Q: What does ML-DFT (r2SCAN) give for the PbPr2CO6 (1 0 0) surface in P1, triclinic?
A: The surface energy σ is 0.59 J m-2.